Values estimated by a neural network for materials that may not exist (not first-principles results)

[ML-r2SCAN+U] monoclinic potassium yttrium manganese oxide (KY2MnO5) in C2/c, neutral O-site vacancy, O-rich: formation energy = 4.36 eV
[ML-DFT-r2SCAN] BaIn(BO3)F2 in P63/m, neutral F vacancy, F-rich: formation energy = 5.39 eV
[ML-DFT-r2SCAN] tetragonal Mn-Hf-Ga compound Mn2Hf5Ga in P4/mmm, neutral Hf-site vacancy, Hf-rich: formation energy = 1.94 eV
[ML-DFT-r2SCAN] rhombohedral lithium radium manganese nitride (Li3RaMnN3) in R-3, neutral N-site vacancy, N-rich: formation energy = 2.47 eV
[ML-DFT-r2SCAN] monoclinic gadolinium scandium oxide (GdSc15O24) in Pm, neutral O-site vacancy, O-rich: formation energy = 6.53 eV
[ML-r2SCAN+rVV10] monoclinic As2Se3 (diarsenic triselenide) in P21/m, neutral Se-site vacancy, Se-rich: formation energy = 1.09 eV
[ML-DFT-r2SCAN] Pr(SO4)Cl in P21/c, neutral S vacancy, S-rich: formation energy = 8.39 eV
[ML-DFT-r2SCAN] orthorhombic manganese thorium uranium oxide (Mn2ThU7O16) in Amm2, neutral O-site vacancy, O-rich: formation energy = 5.97 eV
[ML-DFT-r2SCAN] La4CuAgPd32 in I4/mmm, neutral Pd vacancy, Pd-rich: formation energy = 0.44 eV
[ML-DFT-r2SCAN] tetragonal ordered Ba0.25Sr0.75HfO3 in I4mm, neutral Sr-site vacancy, Sr-rich: formation energy = 9.20 eV
[ML-DFT-r2SCAN] hexagonal V2NAs in P63/mmc, neutral As-site vacancy, As-rich: formation energy = 1.42 eV
[ML-DFT-r2SCAN] orthorhombic Sc-Mg-Cu compound Sc3Mg2Cu2 in Cmmm, neutral Sc-site vacancy, Sc-rich: formation energy = 2.00 eV
[ML-DFT-r2SCAN] tetragonal CuCa2PO4 in I-4, neutral O-site vacancy, O-rich: formation energy = 4.61 eV
[ML-r2SCAN+rVV10] tetragonal ordered Cd0.2Zn0.8Se in I-4m2, neutral Se-site vacancy, Se-rich: formation energy = 2.97 eV
[ML-r2SCAN+U] monoclinic Mn2O5Te in P21/c, neutral Te-site vacancy, Te-rich: formation energy = 4.15 eV
[ML-DFT-r2SCAN] rhombohedral Hf-V-Zn compound HfVZn2 in R3m, neutral vanadium-site vacancy, V-rich: formation energy = 1.58 eV